# Surrogate-model predictions for known or invented materials (not simulated directly)

ML-DFT (r2SCAN) run on tetragonal Mg₂NiCu₄Zr (#123) finished: imaginary dielectric function ε2 (interband only) at 1.25 eV = 22
ML-DFT (r2SCAN) run on Ca2YPd4Ge3 (P-4m2) finished: imaginary dielectric function ε2 (interband only) at 1.25 eV = 22
ML-DFT (r2SCAN) run on tetragonal TiSiB₄ (#139) finished: imaginary dielectric function ε2 (interband only) at 1.25 eV = 29
ML-DFT (r2SCAN) run on orthorhombic YRu₂Pd₁₀ (#63) finished: imaginary dielectric function ε2 (interband only) at 1.25 eV = 45
ML-DFT (r2SCAN) run on YSc6Zn23Ag (P-43m) finished: imaginary dielectric function ε2 (interband only) at 1.25 eV = 35
ML-DFT (r2SCAN) run on monoclinic V₂Cu₃AgSn₁₅ (#10) finished: imaginary dielectric function ε2 (interband only) at 1.25 eV = 55
ML-DFT (r2SCAN) run on orthorhombic Pd₃Cu (#63) finished: imaginary dielectric function ε2 (interband only) at 1.25 eV = 35
ML-DFT (r2SCAN) run on monoclinic CaIr₃As₂ (#12) finished: imaginary dielectric function ε2 (interband only) at 1.25 eV = 23
ML-DFT (r2SCAN) run on monoclinic CaSnSc₂Se₄ (#10) finished: imaginary dielectric function ε2 (interband only) at 1.25 eV = 4.0
ML-DFT (r2SCAN) run on Ca3Pd2Pt (P4/mmm) finished: imaginary dielectric function ε2 (interband only) at 1.25 eV = 37
ML-DFT (r2SCAN) run on BaIrNi2Sn (P4/mmm) finished: imaginary dielectric function ε2 (interband only) at 1.25 eV = 24
ML-DFT (r2SCAN) run on cubic NaCu₃Nb₄O₁₂ (#204) finished: imaginary dielectric function ε2 (interband only) at 1.25 eV = 1.3